# Neural-network predictions for possibly hypothetical materials (not first-principles results)

At the ML-r²SCAN with HSE06 band edges level, GdB6/InGaP2(001) (remark: this method failed a lab check; 4f levels left out) shows an n-SBH of 0.50 eV.
At the ML-r²SCAN with HSE06 band edges level, VNi2/Ge(111) (remark: this method failed a lab check) shows an n-SBH of 0.60 eV.